Cs2Ba3Cu2Se2S10 [C2/m, No. 12]
functional: ML-HSE
optical permittivity ε_opt: 5.2

Ge29Ca11.3O40.6N19.1 glass
functional: ML-r2SCAN+rVV10
remark: a learned potential made the glass
density: 4.2 g/cm^3

wurtzite-derived Zn3MoN4, molybdenum vacancy
functional: ML-r2SCAN with HSE06 band edges
remark: further charges may be stable
(0/−) CTL above the VBM: 2.5 eV

Pd4InSb12 [Im-3, No. 204]
functional: ML-HSE
predicted band gap: 0.0 eV

C8H8BaO8 [P-1, No. 2]
functional: ML-r2SCAN+rVV10
me*: 7 mₑ

hexagonal Ba4Ta2O9(10-10) on top of orthorhombic BaNb2O6(021)
functional: ML-r2SCAN+rVV10 with HSE06 band edges
band offset VBM(Ba4Ta2O9) − VBM(BaNb2O6): 1.1 eV

Se-Te-Y glass (41 at.% Te and 5 at.% Y, balance Se)
functional: ML-r2SCAN+rVV10
remark: a learned potential made the glass
Young's modulus: 18 GPa

Ta8Re7Bi [P-6m2, No. 187]
functional: ML-r²SCAN
B0: 261 GPa

Co(0001)/TaSi2(0001)
functional: ML-r2SCAN+rVV10
remark: this method failed a lab check
interfacial work of separation: 4.7 J m⁻²

tetragonal TiAl(101)/cubic BaS(100)
functional: ML-r2SCAN+rVV10 with HSE06 band edges
remark: this method failed a lab check
electron Schottky barrier: 0.2 eV

Ca3Al2Si3O12 garnet, beryllium incorporated on the aluminum sublattice
functional: ML-DD-RSH-CAM
remark: further charges may be stable
(+/0) CTL above the VBM: 1.8 eV

Sr2Ga2Ag5Ge3 [Cmmm]
functional: ML-r²SCAN
modulus of rigidity (G): 31 GPa